Surrogate-model predictions for materials that may not exist (not first-principles results).

Q: What does ML-r²SCAN give for Au1 Ni4 Zr1 (space group F$\bar{4}$3m)?
A: The R(550 nm) is 59.3 %.

Task: estimate the ML-r²SCAN result for Ba2 Ir2 Ta1 (space group C2/c).
Answer: R(550 nm) 45.5 %

Task: estimate the ML-r²SCAN result for Y7Cu5BIr2Rh (space group P3m1).
Answer: R(550 nm) 50.5 %

Task: estimate the ML-r²SCAN result for CrV2Te4 (space group Fmm2).
Answer: R(550 nm) 35.6 %